Predictions of a model fitted to DFT for materials that may not exist

[ML-HSE06 with spin–orbit coupling] ZnCdSe (37.5% Zn)/CdMgTe (12.5% Cd) heterojunction (substrate: GaSb(001)) (remark: this method failed a lab check): conduction band offset Ec(Cd0.125Mg0.875Te) − Ec(Zn0.375Cd0.625Se) = 1.41 eV
[ML-HSE06 with spin–orbit coupling] GaAsSb (25% Sb)/AlGaAs (68.75% Al) heterojunction (substrate: GaSb(001)) (remark: this method failed a lab check): conduction band offset Ec(Al0.6875Ga0.3125As) − Ec(GaAs0.75Sb0.25) = 0.51 eV
[ML-HSE06 with spin–orbit coupling] ZnCdSe (87.5% Zn)/CdMgS (12.5% Cd) heterojunction (substrate: Ge(001)) (remark: this method failed a lab check): conduction band offset Ec(Cd0.125Mg0.875S) − Ec(Zn0.875Cd0.125Se) = 0.49 eV
[ML-HSE06 with spin–orbit coupling] cadmium selenide/GaAsSb (31.25% Sb) heterojunction (substrate: GaSb(001)) (remark: this method failed a lab check): conduction band offset Ec(GaAs0.6875Sb0.3125) − Ec(CdSe) = 0.07 eV